At the ML-r2SCAN+D3 level, a-Se-Ge-Si (33 at.% Ge and 5 at.% Si, balance Se) (remark: a learned potential made the glass) shows an energy of formation (E_form) of -0.21 eV per atom.
According to ML-DFT-r2SCAN, a crystalline IrNb electrode on a-HfO2, with 7 interfacial O atoms per nm² (remark: a learned potential made the glass) has an ideal work of separation with unrelaxed surfaces of 3.63 J m⁻².
According to ML-DFT-r2SCAN, Nb8C11 (Cmcm) has an estimated band gap of 0.00 eV.
According to ML-DFT-r2SCAN, the (001) surface plane of Y3CuGe3 (Imm2) has a γ_surf of 0.89 J m⁻².
At the ML-r2SCAN+rVV10 level, NbBr2Cl2O (P-4m2) shows a CBM effective mass of 3.4 mₑ.
At the ML-HSE06 + SOC level, the interface of In0.5Al0.1875Ga0.3125As with Cd0.4375Zn0.5625Te (substrate: GaSb(001)) (remark: this method failed a lab check) shows a valence band offset Ev(In0.5Al0.1875Ga0.3125As) − Ev(Zn0.5625Cd0.4375Te) of 0.05 eV.
At the ML-DFT-r2SCAN level, a dilute solid solution of germanium in face-centered cubic Mg shows an enthalpy of dissolution of the solute from its elemental form of -0.26 eV.
According to ML-DFT-r2SCAN, CaMgAu2Zn (P2) has a plasma frequency of 4.99 eV.
At the ML-DFT-r2SCAN level, the (20-1) surface plane of LiCa2Si2 (C2/m) shows a γ_surf of 0.61 J m⁻².
At the ML-r2SCAN+rVV10 level, the (110) surface of CsNd6I5N3 (I4mm) shows an electron work function of 2.60 eV.
At the ML-r2SCAN+rVV10 level, the (11-20) surface of Sc2Zn (P63/mmc) shows an electron work function of 3.77 eV.
At the ML-DFT-r2SCAN level, the (011) surface of NbScZn (Fmmm) shows a γ_surf of 1.69 J m⁻².